{"compound": "Rb2Pd3Se4", "space_group": "Fddd", "system": "missing Se atom (VSe), in the growth that favours it most", "method": "ML-r2SCAN+rVV10 with HSE06 band edges", "remark": "further charges may be stable", "defect formation enthalpy with the Fermi energy at midgap [eV]": 1.30}
{"compound": "AgHg2InS4", "space_group": "Cm", "system": "vanadium-on-In substitution", "method": "an ML model of the study of a defect (r2SCAN+rVV10, against HSE06's band edges)", "remark": "further charges may be stable", "formation energy of the defect with the Fermi level at mid-gap, under growth conditions that favour it [eV]": 0.68}
{"compound": "TlLaO2", "space_group": "R-3m", "system": "Ti-on-La substitution (TiLa), in the growth that favours it most", "method": "ML-r2SCAN+rVV10 with HSE06 band edges", "remark": "further charges may be stable", "defect formation enthalpy with the Fermi energy at midgap [eV]": 1.85}
{"compound": "GeZr3O8", "space_group": "P1", "system": "O self-interstitial (O_i), in the growth that favours it most", "method": "ML-r2SCAN with HSE06 band edges", "remark": "further charges may be stable", "defect formation enthalpy with the Fermi energy at midgap [eV]": 2.17}
{"compound": "Ca6Sn2O", "space_group": "Fm-3m", "system": "Br interstitial defect (Br_i)", "method": "an ML model of the study of a defect (r2SCAN, against HSE06's band edges)", "remark": "further charges may be stable", "formation energy of the defect with the Fermi level at mid-gap, under growth conditions that favour it [eV]": 1.88}
{"compound": "rock-salt magnesia", "system": "Co-on-Mg substitution (CoMg), in the growth that favours it most", "method": "ML-r2SCAN with HSE06 band edges", "remark": "further charges may be stable", "defect formation enthalpy with the Fermi energy at midgap [eV]": 0.40}
{"compound": "K2CaP2O6", "space_group": "R-3m", "system": "Li on Ca's site, in the growth that favours it most", "method": "ML-r2SCAN with HSE06 band edges", "remark": "further charges may be stable", "defect formation enthalpy with the Fermi energy at midgap [eV]": -0.62}
{"compound": "SnSe", "space_group": "Pnma", "system": "Sb on Se's site, in the growth that favours it most", "method": "ML-r2SCAN+rVV10 with HSE06 band edges", "remark": "further charges may be stable", "defect formation enthalpy with the Fermi energy at midgap [eV]": 0.65}
{"compound": "zinc selenogallate", "space_group": "I-4", "system": "Li-on-Zn substitution (LiZn), in the growth that favours it most", "method": "ML-r2SCAN with HSE06 band edges", "remark": "further charges may be stable", "defect formation enthalpy with the Fermi energy at midgap [eV]": 0.07}
{"compound": "cesium scandium double molybdate", "space_group": "P-3m1", "system": "vanadium-on-Sc substitution, in the growth that favours it most", "method": "ML-r2SCAN with HSE06 band edges", "remark": "further charges may be stable", "defect formation enthalpy with the Fermi energy at midgap [eV]": 0.06}
{"compound": "scandium trifluoride", "space_group": "Pm-3m", "system": "Zr-on-Sc substitution (ZrSc), in the growth that favours it most", "method": "ML-r2SCAN with HSE06 band edges", "remark": "further charges may be stable", "defect formation enthalpy with the Fermi energy at midgap [eV]": -2.17}
{"compound": "Fe2Mo3O8", "space_group": "Cmc21", "system": "Fe-on-Mo antisite defect (FeMo), in the growth that favours it most", "method": "ML-r2SCAN with HSE06 band edges", "remark": "further charges may be stable", "defect formation enthalpy with the Fermi energy at midgap [eV]": 1.11}